Approximate values from a learned model for possibly hypothetical materials

According to ML-HSE06 + SOC, the junction between In0.6875Ga0.3125As0.5625P0.4375 and Al0.3125In0.6875P grown on InAs(001) (remark: this method failed a lab check) has a valence-band offset (first layer minus the second layer) of 0.29 eV. According to ML-r2SCAN meta-GGA, NbCdAs4Pt10 (P2_1/m, #11) has a formation energy of -0.39 eV atom⁻¹. According to ML-r2SCAN+rVV10, amorphous In30Mg28Sn24Nb18 oxide (remark: a learned potential made the glass) has a Young's modulus of 113 GPa. At the ML-r2SCAN meta-GGA level, Y8Al3Ge9(100) surface (C2/m, #12) shows a work function φ of 3.94 eV. At the ML model of a learned potential level, glassy silicon aluminum tantalum oxynitride (Al/(Si+Al+Ta) = 0.36, Ta/(Si+Al+Ta) = 0.12, N/(N+O) = 0.33) shows a volumetric mass density of 3.54 g cm⁻³. At the ML-r2SCAN and HSE06 level, La3WO7 (Cmcm, #63) shows a low-frequency dielectric constant of 42.6. According to ML-r2SCAN+rVV10 with HSE06 band edges, a film of monoclinic arsenic telluride (201) on monoclinic tantalum oxynitride (100) has a valence-band offset (film minus the substrate) of 2.31 eV. At the ML-r2SCAN meta-GGA level, TaV2O6N(100) surface (Pa-3, #205) shows a VBM depth below vacuum of 7.92 eV. According to ML-r2SCAN meta-GGA, a NbIr3/boron phosphide (001) stack has an interfacial energy γ of 1.75 J m⁻². At the ML-r2SCAN meta-GGA level, a scandium arsenide/aluminum arsenide (001) stack shows an interfacial energy γ of 1.06 J m⁻². At the ML-r2SCAN+rVV10 with HSE06 band edges level, C2/m BiSe2(10-1) on Fm-3m MgO(100) shows a valence-band offset (film minus the substrate) of 1.35 eV. At the ML-HSE06 hybrid DFT level, Pm on Zn's site in ZnSiAsP (I212121) (remark: further charges may be stable; 4f levels left out) shows a (+/0) level relative to the valence band maximum of 1.68 eV. At the ML-r2SCAN+rVV10 level, the osmium diboride (210)–molybdenum(110) interface (remark: this method failed a lab check) shows an interfacial work of separation of 4.52 J m⁻². At the ML-r2SCAN+rVV10 level, trigonal lanthanum oxide (0001) on a hexagonal SrAgP(10-10) substrate (remark: this method failed a lab check) shows an interfacial work of separation of 0.62 J m⁻². According to ML-r2SCAN+U, Ba2V3O9 (Cc, #9) has a hole effective mass m_p* of 20.7 m0. According to ML-r2SCAN, averaged at 300 K, over all directions, HfMo2O8 (C2/c, #15) has a mean hole effective mass m_h* of 3.8 m0.